# Estimates from a network trained on simulations for real and hypothetical materials

Task: estimate the ML-HSE06 result for Cu2 F18 Mn3 Ni1 (R3, rhombohedral).
Answer: linear birefringence 0.039